crystal & space group & theory & longitudinal elastic wave velocity (vl) [km s⁻¹] \\
\hline
Sc₃Cu₄Si₄ & Immm & ML-r2SCAN meta-GGA & 7.00 \\
WF4 & P1 & ML-r2SCAN+U+rVV10 & 3.03 \\
Mg₆RhAg₃ & P2₁/m & ML-r2SCAN meta-GGA & 4.46 \\
Y5Ti3Nb4O17 & Amm2 & ML-r2SCAN meta-GGA & 7.02 \\
Fe3Ge2Si2 & P4/mmm & ML-r2SCAN meta-GGA & 6.56 \\
CoMnScS₄ & F-43m & ML-r2SCAN meta-GGA & 5.65 \\
ErOs2Ge2 & I4/mmm & ML-r2SCAN meta-GGA & 4.45 \\
CaLaCoTeO₆ & Pc & ML-r2SCAN+U & 5.92 \\